ML-r²SCAN predicts that ScZn [Pnma] (remark: without LO-TO splitting) has a highest-frequency Γ mode without LO–TO splitting of 226 cm^-1. ML-r²SCAN gives BaSrErBiO6 [Pc] (remark: without LO-TO splitting) a highest-frequency Γ mode without LO–TO splitting of 676 cm^-1. ML-r²SCAN predicts that Dy(HF)(LuF4)2F [P2_1/m] (remark: without LO-TO splitting) has a highest-frequency Γ mode without LO–TO splitting of 2469 cm^-1. ML-r2SCAN+rVV10 predicts that Zr2TiAl2GaCu2Te [P4mm] (remark: without LO-TO splitting) has a highest-frequency Γ mode without LO–TO splitting of 329 cm^-1. ML-r2SCAN+rVV10 gives YLu3Ta3NbO16 [P2_1/c] (remark: without LO-TO splitting) a highest-frequency Γ mode without LO–TO splitting of 857 cm^-1. ML-r²SCAN gives LaNaOS [P4bm] (remark: without LO-TO splitting) a highest-frequency Γ mode without LO–TO splitting of 428 cm^-1. ML-r²SCAN predicts that CWO4Cl [Pmma] (remark: without LO-TO splitting) has a highest-frequency Γ mode without LO–TO splitting of 1643 cm^-1. ML-r²SCAN gives Tb2Bi2Au2O9 [P-42_1c] (remark: without LO-TO splitting) a highest-frequency Γ mode without LO–TO splitting of 680 cm^-1. ML-PBEsol+U gives Rb4Be3TiO2F10 [P4/mmm] (remark: without LO-TO splitting) a highest-frequency Γ mode without LO–TO splitting of 1108 cm^-1. ML-r2SCAN+rVV10 gives CuHgCdZnAlTe5 [P1] (remark: without LO-TO splitting) a highest-frequency Γ mode without LO–TO splitting of 306 cm^-1. ML-r²SCAN gives Zr2Sc2Si4Ni3 [R3] (remark: without LO-TO splitting) a highest-frequency Γ mode without LO–TO splitting of 399 cm^-1. ML-r²SCAN predicts that In2SeF4 [Pmmn] (remark: without LO-TO splitting) has a highest-frequency Γ mode without LO–TO splitting of 476 cm^-1.